Surrogate-model predictions

formula & symmetry & case & method & migration barrier [eV] \\
\hline
monoclinic gallium sesquioxide & C2/m, #12 & migration of the Lu interstitial, β-phase, +3 charge state & estimated r2SCAN & 1.35 \\
C & Fd-3m & Hf migration by the interstitial mechanism, diamond-cubic, charge +2 & ML-estimated HSE06 & 2.45 \\
cubic carborundum & F$\bar{4}$3m, #216 & diffusion of the Ta$_{\mathrm{Si}}$-V$_{\mathrm{Si}}$ complex, 3C, -2 charge state & estimated HSE06 & 3.82 \\
hexagonal aluminium nitride & P6$_3$mc, #186 & migration of the Pd interstitial, wurtzite, +1 charge state & surrogate r2SCAN & 0.99 \\